Estimated by a model fitted to DFT

When Ba on C moving with a neighbouring V_C, q = +2 in 4H-SiC is calculated with estimated r2SCAN, the diffusion barrier is 4.92 eV. We ran ML-predicted r2SCAN on mobile interstitial Pd carrying total charge 0 in Ga2O3 [C2/m] (β-phase) and found that its hopping barrier for long-range diffusion is 0.4 eV. We ran ML-predicted r2SCAN on the interstitial Ba atom carrying total charge +2 in tetragonal ZrO2 and found that its migration enthalpy is 1.92 eV. When Fe on interstitial sites in the +2 charge state in Al2O3 (θ-phase) is calculated with ML-predicted HSE06, the energy barrier for diffusion (excluding formation) is 0.59 eV. When Mn atom at an interstitial site in charge state +1 in zinc-blende GaP is calculated with ML-predicted r2SCAN, the rate-limiting migration barrier is 0.54 eV. When vanadium interstitial migration in rhombohedral YOF [R-3m] (q=+2) is calculated with estimated r²SCAN, the migration barrier is 1.9 eV. When the interstitial Hf atom in charge state +4 in zinc-blende GaAs is calculated with ML-estimated r2SCAN, the migration energy is 2.22 eV. We ran estimated r2SCAN on Pt_int, q = +2 in ZrSiO4 (zircon-type) and found that its kinetic barrier to long-range diffusion is 1.09 eV.